Estimates, from a fitted model

As discussed, the ML-estimated electron effective mass of cesium magnesium tantalum oxide (Cs3MgTa5O15) is 0.445 m₀.